Estimates, from a fitted model

compound | ML-estimated bulk modulus [GPa]
KZnPH2O5 is 40.4
CaMgGe2O6 is 107
SrSmSi4N7 is 173
cobalt zinc oxide (Co0.93Zn0.07O) is 176
As2Ga is 53
strontium chromium sulfide (SrCr2S4) is 75
Ba3Mo0.94Os0.06NbO8.5 is 71
sodium cadmium oxide (Na2Cd2O3) is 68
Ti3Al1.1C1.7O0.1 is 160
Ni2Y3C0.64N0.36 is 98
Ti0.97Ta0.03 (P6/mmm) is 110
Ba0.92Sn4.3Ni4Sb7.7 is 81
BaSeBr6 is 16.2
lithium calcium gallium fluoride (Li3Ca2GaF10) is 66
Mg3AlIr2 is 119
calcium iron fluoride (CaFeF4) is 81
Na7Fe2B3C6O6 is 41.4
CaH is 37.0
B0.67C0.68N0.32 is 265
indium titanium niobium carbide (InTiNbC) is 164
Te2In7 is 35.4
tin iridium selenide (Sn3IrSe5) is 53
SmFeAsO0.82F0.18 is 100
cerium tin oxide (CeSnO4) is 186
Ba2N3 is 44.8
In0.539Nb2.25Ti0.75Te4 is 71
V-Cd compound VCd is 100
vanadium chromium oxide (V0.27Cr0.73O2) is 197
calcium barium iron selenide (Ca0.3Ba0.7Fe1.79Se3) is 34.4
NaAlGe2O6 (C2/c) is 117
molybdenum phosphide (Mo5P7) is 192
Sc2Si2Ge2O11 is 163